Output of a DFT surrogate for materials that may not exist (not first-principles results).

1. Ca3CdS4 in P-43m: ML-r²SCAN electronic contribution to the dielectric constant from r2SCAN 3.77
2. Sr5CaTe6 in C2/m, monoclinic: ML-HSE high-frequency dielectric constant 5.39
3. Ga5Sb3Se3 in Pmm2: ML-r²SCAN electronic contribution to the dielectric constant from r2SCAN 10.3
4. Li4Sn2AsRhO10 in P2_12_12, orthorhombic: ML-HSE high-frequency dielectric constant 3.84
5. Fr3KZn2Pd4O12 in Fmm2, orthorhombic: ML-HSE high-frequency dielectric constant 4.27
6. Al4Fe2O9 in P-3c1, trigonal: ML-HSE high-frequency dielectric constant 3.94
7. BiCuGe2Se6 in R-3, rhombohedral: ML-HSE06, on the structure from r2SCAN+rVV10 ε∞ (HSE06) 8.8
8. C2H4CuN8O2 in P-1, triclinic: ML-r²SCAN high-frequency dielectric constant 3.28
9. Li2MnF6 in P1, triclinic: ML-r2SCAN+U and HSE06 high-frequency dielectric constant 2.38
10. Zn2AuSbO6 in Pbam, orthorhombic: ML-HSE high-frequency dielectric constant 4.41
11. CaY2S4 in Pnma, orthorhombic: ML-r²SCAN high-frequency dielectric constant 5.57
12. Na2CoRhSe2S2 in P-3m1, trigonal: ML-HSE high-frequency dielectric constant 8.9